| formula | method | remark | result |
|---|---|---|---|
| P-4m2 InGaAs2(001) [zincblende (100)] on Cmc21 BaMgBr4(010) | ML-r2SCAN+rVV10 with HSE06 band edges | - | valence band offset ΔEv (positive if lower in BaMgBr4) 3.29 eV |
| P63/mmc InGaO3(0001) on Pm-3m KMnF3(111), fit 2 | ML-r2SCAN+rVV10 with HSE06 band edges | - | valence band offset ΔEv (positive if lower in KMnF3) -1.41 eV |
| sodium hydride (100) (Fm-3m) on germanium (100) (Fd-3m), lattice match 3 | ML-r2SCAN+rVV10 with HSE06 band edges | - | valence band offset ΔEv (positive if lower in Ge) -2.73 eV |
| Pnma LaGaO3(100) on I-42d CuGaS2(110) | ML-r2SCAN+rVV10 with HSE06 band edges | - | valence band offset ΔEv (positive if lower in CuGaS2) -2.90 eV |
| barium telluride (100) (Fm-3m) on aluminum nitride (11-20) (P63mc) | ML-r2SCAN+rVV10 with HSE06 band edges | - | valence band offset ΔEv (positive if lower in AlN) 1.72 eV |
| neodymium oxysulfide (0001) (P-3m1) on SmSF (001) (P4/nmm) | ML-r2SCAN+rVV10 with HSE06 band edges | 4f levels left out | valence band offset ΔEv (positive if lower in SmSF) -0.15 eV |
| R-3c AlF3(10-14) on I-42m Cu2HgGeS4(110) | ML-r2SCAN+rVV10 with HSE06 band edges | - | valence band offset ΔEv (positive if lower in Cu2HgGeS4) -6.28 eV |
| iron monosilicide (110) (P213) on lanthanum oxyselenide (01-11) (P-3m1) | ML-r2SCAN+rVV10 with HSE06 band edges | - | valence band offset ΔEv (positive if lower in La2O2Se) 1.10 eV |
| Cu3VS4 (110) (P-43m) on Pb2Nb2O7 (110) (Fd-3m) | ML-r2SCAN+rVV10 with HSE06 band edges | - | valence band offset ΔEv (positive if lower in Pb2Nb2O7) 1.08 eV |
| hafnium trisulfide (001) (P21/m) on barium stannate (110) (Pm-3m), lattice match 3 | ML-r2SCAN+rVV10 with HSE06 band edges | - | valence band offset ΔEv (positive if lower in BaSnO3) 1.12 eV |
| magnesium orthogermanate (110) (Fd-3m) on magnesium pyrovanadate (001) (P-1) | ML-r2SCAN+rVV10 with HSE06 band edges | - | valence band offset ΔEv (positive if lower in Mg2V2O7) 0.04 eV |
| I4/mmm Bi2O2Te(103) on P42/mnm MgF2(110) | ML-r2SCAN+rVV10 with HSE06 band edges | - | valence band offset ΔEv (positive if lower in MgF2) 5.98 eV |
| P4/nmm LaSF(001) on P-3m1 Pr2O3(01-11) | ML-r2SCAN+rVV10 with HSE06 band edges | 4f levels left out | valence band offset ΔEv (positive if lower in Pr2O3) 0.51 eV |
| zinc selenide (111)A (F-43m) on copper aluminum diselenide (110) (I-42d) | ML-r2SCAN+rVV10 with HSE06 band edges | - | valence band offset ΔEv (positive if lower in CuAlSe2) -0.34 eV |
| gallium phosphide (110) (F-43m) on copper gallium sulfide (110) (I-42d) | ML-r2SCAN+rVV10 with HSE06 band edges | - | valence band offset ΔEv (positive if lower in CuGaS2) 0.22 eV |
| Ag2SiS3 (10-1) (P21/c) on lanthanum oxide (0001) (P-3m1) | ML-r2SCAN+rVV10 with HSE06 band edges | - | valence band offset ΔEv (positive if lower in La2O3) 0.82 eV |
| cobalt sulfarsenide (010) (Pca21) on magnesium bromide (0001) (P-3m1) | ML-r2SCAN+rVV10 with HSE06 band edges | - | valence band offset ΔEv (positive if lower in MgBr2) 1.96 eV |
| Pnma Ca2Ge(001) on I-42d CuGaTe2(110), fit 2 | ML-r2SCAN+rVV10 with HSE06 band edges | - | valence band offset ΔEv (positive if lower in CuGaTe2) 0.48 eV |
| P-4m2 InGaP2(112) [zincblende (110)] on P61 In2Se3(10-10) | ML-r2SCAN+rVV10 with HSE06 band edges | - | valence band offset ΔEv (positive if lower in In2Se3) 0.59 eV |
| InGaO3 (0001) (P63/mmc) on CaZnF4 (001) (I41/a) | ML-r2SCAN+rVV10 with HSE06 band edges | - | valence band offset ΔEv (positive if lower in CaZnF4) 2.12 eV |
| zirconia (110) (Fm-3m) on molybdenum diselenide (0001) (P63/mmc), lattice match 2 | ML-r2SCAN+rVV10 with HSE06 band edges | - | valence band offset ΔEv (positive if lower in MoSe2) -1.20 eV |
| MgBe2N2 (0001) (P-3m1) on copper indium diselenide (101) (I-42d) | ML-r2SCAN+rVV10 with HSE06 band edges | - | valence band offset ΔEv (positive if lower in CuInSe2) -0.37 eV |
| AlInAs2 (100) (P-4m2) [zincblende (110)] on tungsten diselenide (0001) (P63/mmc) | ML-r2SCAN+rVV10 with HSE06 band edges | - | valence band offset ΔEv (positive if lower in WSe2) -0.14 eV |
| P-3m1 CaMg2N2(0001) on R-3m RbTmS2(10-14) | ML-r2SCAN+rVV10 with HSE06 band edges | 4f levels left out | valence band offset ΔEv (positive if lower in RbTmS2) 1.22 eV |